According to ML-r2SCAN, VN on ZnO(10-10) has an interfacial energy of 0.2 J/m².

According to ML-r2SCAN, LaIr5 on BAs(110) has an interfacial energy of 0.0 J/m².

According to ML-r2SCAN, Bi on AlSb(110) has an interfacial energy of 0.5 J/m².

According to ML-r2SCAN, the Hf$_{2}$Ga/aluminum nitride (0001) contact has an interfacial energy of 1.5 J/m².

At the ML-r2SCAN level, YCu2 on GaP(110) shows an interfacial energy of -0.8 J/m².

At the ML-r2SCAN level, the tantalum carbide/zinc oxide (10$\bar{1}$0) contact shows an interfacial energy of -0.1 J/m².

According to ML-r2SCAN, the Ta$_{5}$B$_{6}$/zinc oxide (10$\bar{1}$0) contact has an interfacial energy of 1.4 J/m².

According to ML-r2SCAN, the rhenium/InGaAs$_{2}$ (001) contact has an interfacial energy of 1.5 J/m².